Cu3PdO3 in P4122, (103) face, from the bulk band edges by ML-r2SCAN+U => ionization potential (IP) 5.30 eV
largely disordered Cd on amorphous HfO2 by ML-r²SCAN (remark: a learned potential made the glass; this method failed a lab check) => effective gate work function φm,eff 3.93 eV
Ho26Ir27Ag in I4/mmm by ML-r2SCAN, quasi-harmonic to first order => αV/3 at 300 K (r2SCAN) 8.6 ×10⁻⁶ K⁻¹
amorphous Nb12S35Se32Te21 by ML-r2SCAN+rVV10 (remark: a learned potential made the glass) => formation energy per atom (E_form) -0.14 eV per atom
Ca2SnS4 in Pbam, at T = 300 K by ML-r²SCAN => κ_lat without phonon-isotope scattering 3.6 W/(m K)
Ag2SiTe2S in Cmc21, Ag on Si's site, in the growth that favours it most by ML-r2SCAN+rVV10 with HSE06 band edges (remark: further charges may be stable) => midgap formation energy 1.04 eV
CuCo4AlSe8 in F-43m, (100) face by ML-r²SCAN => ionization potential (IP) 5.22 eV
Cu(110)/ML PtS2 junction by ML-r2SCAN+rVV10 with HSE06 band edges (remark: this method failed a lab check) => φBn 0.99 eV
BaSrMg3I2O4 in Pmc21, (110) face by ML-r²SCAN => surface energy per unit area 0.57 J m⁻²
Sr9Sc2Ga4N12 in P1, N interstitial by ML-r2SCAN with HSE06 band edges (remark: further charges may be stable) => trap level Et − Ev (0/-) 1.61 eV
film of tetragonal MoO2(100) on orthorhombic PrScO3(100) by ML-r2SCAN+rVV10 with HSE06 band edges (remark: this method failed a lab check; 4f levels left out) => φBn 2.99 eV
TlSc2(PO4)3 in P1 by ML-r2SCAN+U => compression modulus 94 GPa
Mn2Fe5Al in P4/mmm, (113) face by ML-GGA-PBEsol => workfunction 4.84 eV
Si19.8Sc17.6O55.7N6.9 glass by ML-HSE (remark: a learned potential made the glass) => predicted energy gap including band tails 4.71 eV
LiIn7Nb8F48 in R-3 by ML-r²SCAN => heat of formation -3.07 eV per atom
scandium orthovanadate in Cmcm, substitutional F impurity at the O site by ML-HSE (remark: further charges may be stable) => trap level Et − Ev (+/0) 3.05 eV
CaMg2Ga10 in Fmmm by ML-r²SCAN => ωp 6.68 eV
c-BN(001)/NbGa3 interface by ML-r2SCAN with HSE06 band edges (remark: this method failed a lab check) => φBn 3.10 eV
β-Al0.5In0.25Ga1.25O3/β-Ga1.5In0.5O3, pseudomorphic on β-Al0.25In0.25Ga1.5O3(010) by an ML model of a dielectric-dependent hybrid with spin–orbit coupling (remark: this method failed a lab check) => conduction band offset Ec(second layer) − Ec(first layer) -0.67 eV
CdAl4Sb4S in I-4, (100) face by ML-r2SCAN+rVV10 => surface energy per unit area 0.72 J m⁻²
Ti(Ir) alloy at 600 K by ML-r²SCAN => grain-boundary segregation free energy ΔG_seg -0.53 eV
cubic SrF2(111)/tetragonal InGaAs2(001) [zincblende (100)] heterojunction by ML-r2SCAN+rVV10 with HSE06 band edges => valence band offset Ev(film) − Ev(substrate) -5.83 eV
GaAs/In0.25Al0.75As0.5625Sb0.4375, pseudomorphic on InAs(001) by ML-HSE06 with spin–orbit coupling (remark: this method failed a lab check) => valence band offset Ev(first layer) − Ev(second layer) 0.29 eV
LuBi3Cu4Sn8O32 in P-1, (013) face by ML-r²SCAN => ionization potential (IP) 6.67 eV
AsSbTeSe glass (atomic ratio As:Sb:Te:Se = 41:13:15:31) by ML-r2SCAN+D3 (remark: a learned potential made the glass) => formation energy per atom (ΔEf) 0.02 eV per atom
MgScGaS2O2 in Cm, neutral Mg vacancy, Mg-rich limit by ML-r²SCAN => energy of formation 6.55 eV
sidorenkite (sodium manganese carbonophosphate) by ML-r2SCAN+U (remark: without LO-TO splitting) => ω_max(Γ) 1543 cm^-1
Li2ZnSnTe3S in Cm, (010) face, from the bulk band edges by ML-r²SCAN => ionization potential (IP) 5.62 eV
C14H17NO2 in P21 by ML-r²SCAN => total (electronic + ionic) dielectric constant 3.66
Ba3AlWN5 in P21/c, N interstitial, at the defect's most favorable μ limit by ML-r2SCAN with HSE06 band edges (remark: further charges may be stable) => midgap formation energy 2.05 eV
LiSrCoF6 in P21/c by ML-r2SCAN+U => hole mass 33 m_0
Ru(10-10)/ML Bi2Se3 junction by ML-r2SCAN+rVV10 => work of adhesion W_adh for rigid separation 4.36 J m⁻²